Machine-learning estimates, not calculations

compound & functional & remark & W_sep [J/m2] \\
\hline
Im-3m Mo(100) on Fm-3m MgS(100) & ML-r2SCAN+rVV10 & this method failed a lab check: work of separation & 1.8 \\
NaNO3(0001) [R-3c]/WSe2(0001) [P6_3/mmc] junction & ML-r2SCAN+rVV10 & - & 0.2 \\
SmSI(0001) [R-3m]/GaP(100) [F-43m] junction & ML-r2SCAN+rVV10 & - & 0.2 \\
MnSb(10-10) [P6_3/mmc]/FeRh(111) [Pm-3m] junction & ML-r2SCAN+rVV10 & - & 3 \\
KI(100) [Fm-3m]/BaGeF6(01-12) [R-3m] junction & ML-r2SCAN+rVV10 & - & 0.3 \\
NbGe2(0001) [P6_222]/NaNO3(0001) [R-3c] junction & ML-r2SCAN+rVV10 & this method failed a lab check: work of separation & 1.7 \\
Pm-3m TmIn3(110) on Pnma YF3(010) & ML-r2SCAN+rVV10 & this method failed a lab check: work of separation & 0.7 \\
AlTi4N3(0001) [P6_3/mmc]/RuB2(100) [Pmmn] junction & ML-r2SCAN+rVV10 & - & 4.9 \\
LiH(100) [Fm-3m]/ScNiSb(110) [F-43m] junction & ML-r2SCAN+rVV10 & - & 0.7 \\
Pa(101) [I4/mmm]/Y2C(0001) [R-3m] junction & ML-r2SCAN+rVV10 & - & 2.3 \\
Rh(110) [Fm-3m]/MoO2(10-1) [P2_1/c] junction & ML-r2SCAN+rVV10 & - & 2.5 \\
TaNi2(110) [I4/mmm]/Bi2O2Te(101) [I4/mmm] junction & ML-r2SCAN+rVV10 & this method failed a lab check: work of separation & 2 \\
Nb(110)/SiC(11−20) (4H structure) & ML-r2SCAN+rVV10 & this method failed its lab check & 4.1 \\
Pt(001)/ZnTiO3(10−14) (ilmenite type) & ML-r2SCAN+rVV10 & this method failed a lab check: a work of adhesion's change between two substrates & 1.3 \\
TiRu(110) [Pm-3m]/NbPd3(112) [I4/mmm] junction & ML-r2SCAN+rVV10 & - & 4.6 \\
Ca2PI(0001) [R-3m]/Xe(100) [Fm-3m] junction & ML-r2SCAN+rVV10 & - & 0.1 \\